According to ML-r2SCAN, Cu2MnSnTe4 in I-42m has an estimated least direct gap of 0.3 eV.

According to ML-HSE06, C3 O8 Zn2 in P4_332, no. 212 has an estimated least direct gap of 6.6 eV.

According to ML-HSE06, Hf1 Na4 O4 in Cmcm, no. 63 has an estimated least direct gap of 4.3 eV.

According to ML-r2SCAN, Cd2Pt6N3F7 in I-42d has an estimated least direct gap of 0.9 eV.

According to ML-GW (G0W0@r2SCAN), Ac2InSbO7 in Imma has an estimated least direct gap of 4.2 eV.

According to ML-r2SCAN+rVV10, Rb2HfO3 in Cmc21 has an estimated least direct gap of 4.0 eV.

At the ML-r2SCAN+rVV10 level, F20 Pb7 Sb2 in P2_1/m, no. 11 shows an estimated least direct gap of 4.7 eV.

According to ML-r2SCAN, Cs1 F1 O3 Te1 in P2_1/c, no. 14 has an estimated least direct gap of 3.2 eV.

According to ML-HSEsol, Ge1 O5 Zn3 in P2_1, no. 4 has an estimated least direct gap of 3.2 eV.

According to ML-HSE06, B40 Br6 Cu1 H24 O6 in P-1, no. 2 has an estimated least direct gap of 2.3 eV.

According to ML-HSE06, Br2 Cl1 Na3 in Immm, no. 71 has an estimated least direct gap of 5.7 eV.

According to ML-GW (G0W0@r2SCAN), Mg1 O4 Pr2 in P4_122, no. 91 (remark: 4f levels left out) has an estimated least direct gap of 5.7 eV.

At the ML-r2SCAN level, Cs2 K4 Mg3 P6 Zn3 in Pna2_1, no. 33 shows an estimated least direct gap of 1.3 eV.

At the ML-r2SCAN+rVV10 level, Mg3 Se1 Te2 in Imm2, no. 44 shows an estimated least direct gap of 2.9 eV.

At the ML-r2SCAN+rVV10 level, Ga2 Mg1 Se2 Te2 in C2, no. 5 shows an estimated least direct gap of 1.9 eV.

At the ML-HSE06 level, CaAl2Te4 in Cccm shows an estimated least direct gap of 2.2 eV.